Properties predicted by machine learning for possibly hypothetical materials.

Crystal, Space group, Theory, Effective hole mass for density of states calculations [m_0]
HgKClF2, P31m, ML-r2SCAN, 6.7
Ba6Nb2O11, Pnma, ML-r2SCAN, 9.3
Fe4Te3SO12, P1, ML-r2SCAN+U, 13.5
InRbGeCl6, P-1, ML-r2SCAN, 9.1
K4ClBr3, Cmmm, ML-r2SCAN+rVV10, 4.6
thallium lead thorium sulfide Tl2PbThS4, P2/m, ML-r2SCAN+rVV10, 0.40
calcium aluminum nitride Ca3Al2N4, Pnnm, ML-r2SCAN, 2.60
LiNi2Ge4O12, P-1, ML-r2SCAN+U, 5.6